# Surrogate-model predictions (not simulated directly)

Within ML-DFT (r2SCAN), Ge3O4 in Pm-3n is found to have a largest phonon DOS gap of 27 cm^-1. SrGeTeO6 in P-6c2 was studied in ML-DFT (r2SCAN), where its largest phonon DOS gap equals 51 cm^-1. Within ML-DFT (r2SCAN), Ba2Sc6V4Sn3 in P3m1 is found to have a largest phonon DOS gap of 8 cm^-1. TaFeRa$_{2}$O$_{6}$ in Fm$\bar{3}$m was studied in ML-r²SCAN+U, where its largest phonon DOS gap equals 96 cm^-1. Within ML-DFT (r2SCAN), MgSi3Au28 in C2 is found to have a largest phonon DOS gap of 67 cm^-1. Within ML-DFT (r2SCAN), MgCaSe$_{2}$ in R$\bar{3}$m is found to have a largest phonon DOS gap of 0 cm^-1. Within ML-DFT (r2SCAN), YLu$_{2}$Ge$_{6}$Pd$_{4}$C$_{2}$ in R$\bar{3}$m is found to have a largest phonon DOS gap of 334 cm^-1. Within ML-DFT (r2SCAN), RbBiSe$_{2}$O$_{8}$ in C2 is found to have a largest phonon DOS gap of 252 cm^-1. Within ML-r²SCAN+rVV10, HgAg$_{2}$OI$_{2}$ in Cmc2$_{1}$ is found to have a largest phonon DOS gap of 216 cm^-1. Within ML-DFT (r2SCAN), Ti$_{2}$Mg$_{3}$O$_{7}$ in Cmc2$_{1}$ is found to have a largest phonon DOS gap of 46 cm^-1. BaBeP2O7 in P-1 was studied in ML-DFT (r2SCAN), where its largest phonon DOS gap equals 93 cm^-1. Within ML-DFT (r2SCAN), AlYSO$_{6}$ in P$\bar{3}$1c is found to have a largest phonon DOS gap of 48 cm^-1. Within ML-DFT (r2SCAN), Fe$_{7}$Mo in Fm$\bar{3}$m is found to have a largest phonon DOS gap of 0 cm^-1. CuBaO$_{2}$ in Cmcm was studied in ML-r²SCAN+U, where its largest phonon DOS gap equals 6 cm^-1. Within ML-r²SCAN+rVV10, Sc$_{2}$Mg$_{2}$Se$_{3}$S$_{2}$ in P$\bar{3}$m1 is found to have a largest phonon DOS gap of 0 cm^-1. Ga$_{6}$Mn$_{2}$Ca$_{3}$Se$_{18}$ in Amm2 was studied in ML-r²SCAN+rVV10, where its largest phonon DOS gap equals 19 cm^-1. Within ML-DFT (r2SCAN), Ga$_{2}$Ca in Imma is found to have a largest phonon DOS gap of 1 cm^-1. Ge$_{6}$H$_{12}$N$_{2}$S$_{2}$ in P2$_{1}$/c was studied in ML-r²SCAN+rVV10, where its largest phonon DOS gap equals 1412 cm^-1. Within ML-r²SCAN+U, Fe$_{3}$ScF$_{12}$ in P$\bar{6}$2c is found to have a largest phonon DOS gap of 33 cm^-1. VO$_{5}$As in Cc was studied in ML-r²SCAN+U, where its largest phonon DOS gap equals 175 cm^-1. Within ML-DFT (r2SCAN), Mo$_{9}$Cr$_{8}$Y$_{2}$As$_{2}$Se$_{27}$ in I$\bar{4}$ is found to have a largest phonon DOS gap of 11 cm^-1. SnTe2 in P42/nmc was studied in ML-r²SCAN+rVV10, where its largest phonon DOS gap equals 27 cm^-1. NbFeNaS$_{3}$ in C2 was studied in ML-r²SCAN+rVV10, where its largest phonon DOS gap equals 14 cm^-1. BaRhB in P4/nmm was studied in ML-DFT (r2SCAN), where its largest phonon DOS gap equals 168 cm^-1.